{"compound": "Sr2GeSe2S2", "space_group": "Ama2", "method": "ML-HSE", "optical dielectric constant": 5.0}
{"compound": "La2SeOF2", "space_group": "Pbca", "method": "ML-HSE", "optical dielectric constant": 4.4}
{"compound": "C5H5O3N", "space_group": "P-1", "method": "ML-r2SCAN and HSE06", "optical dielectric constant": 2.8}
{"compound": "Ca2LaNbO6", "space_group": "Cmc21", "method": "ML-HSE", "optical dielectric constant": 3.5}
{"compound": "NaInTe2", "space_group": "R-3m", "method": "ML-r²SCAN", "ion-clamped dielectric constant (r²SCAN)": 9}
{"compound": "Hf(TeO3)2", "space_group": "P21/c", "method": "ML-r²SCAN", "ion-clamped dielectric constant (r²SCAN)": 3.8}
{"compound": "CdC7F2O6·3H2O", "space_group": "P1", "method": "ML-HSE", "optical dielectric constant": 2.5}
{"compound": "MgCdZn2S4", "space_group": "Pc", "method": "ML-r²SCAN", "optical dielectric constant": 4.9}
{"compound": "Tl4Cd2CuHg6Ge3S16", "space_group": "C2/m", "method": "ML-r²SCAN", "ion-clamped dielectric constant (r²SCAN)": 7.3}
{"compound": "Tl2SeO3", "space_group": "P-3", "method": "ML-r²SCAN", "ion-clamped dielectric constant (r²SCAN)": 4.5}
{"compound": "Hf7TeO16", "space_group": "P1", "method": "ML-r²SCAN", "optical dielectric constant": 4.8}
{"compound": "CaZnS2", "space_group": "Cmc21", "method": "ML-HSE", "optical dielectric constant": 5.0}
{"compound": "LaAgO2", "space_group": "R-3m", "method": "ML-r2SCAN+U", "optical dielectric constant": 4.3}
{"compound": "Nd2MgSnO6", "space_group": "P21/c", "method": "ML-r²SCAN", "ion-clamped dielectric constant (r²SCAN)": 4.1}
{"compound": "Sr3GeSe4", "space_group": "Pmm2", "method": "ML-r2SCAN and r2SCAN+rVV10", "optical dielectric constant": 6.8}
{"compound": "Ba2HgAs2", "space_group": "Ibam", "method": "ML-HSE", "optical dielectric constant": 10}